ML-r²SCAN predicts that Al2Ge2O7 [C2/m] has an ε_s of 10. ML-PBEsol+U predicts that MnEuAsF [P4/nmm] has an ε_s of 17. ML-r²SCAN gives ZnTlCsB2O5 [P1] an ε_s of 8. ML-r²SCAN gives Al2AgF7 [P-1] an ε_s of 7.